Calculated results with some random noise added

When substitutional Ti on the Hf site paired with an O vacancy in baddeleyite-type HfO2 is calculated with approximate DFT-HSE06, the (+1/0) CTL below the CBM is 1.43 eV.